A fitted model's guesses (not simulated directly).

When AlMgNTe (space group P2₁/c) is calculated with ML-r2SCAN meta-GGA, the ε(0) is 10.1.
We ran ML-r2SCAN and HSE06 on Y₃Lu₂₁Rh₄O₄₈ (yttrium lutetium rhodium oxide) (space group I2₁3) and found that its ε(0) is 20.0.
When BiBrO₃Te (space group P2₁/c) is calculated with ML-r2SCAN and r2SCAN+rVV10, the ε(0) is 25.1.
When Tl₂MgF₄ (thallium magnesium fluoride) (space group I4/mmm) is calculated with ML-r2SCANh, the ε(0) is 20.6.
When ordered MgTe₀.₇₅S₀.₂₅ (space group Pmm2) is calculated with ML-r2SCAN and r2SCAN+rVV10, the ε(0) is 7.4.
When Ni₃O₈PV (space group C2/m) is calculated with ML-r2SCAN+U and HSE06, the ε(0) is 8.6.
When NaCrMoF₁₀ (sodium chromium molybdenum fluoride) (space group C2/c) is calculated with ML-PBEsol+U, the ε(0) is 5.38.
When ordered InS₀.₅Se₀.₅ (space group Pbcm) is calculated with ML-r2SCAN and r2SCAN+rVV10, the ε(0) is 15.4.
We ran ML-r2SCAN meta-GGA on Ga₈La₂O₁₉Si₂ (space group Cm) and found that its ε(0) is 16.1.
When N₂OSr₂ (space group I4₁/amd) is calculated with ML-r2SCAN meta-GGA, the ε(0) is 18.3.
We ran ML-r2SCAN meta-GGA on LaCuS₂ (lanthanum copper sulfide) (space group Pnma) and found that its ε(0) is 16.8.
When Se₈TeTi₃ (space group P2/c) is calculated with ML-HSE06 hybrid DFT, the ε(0) is 46.7.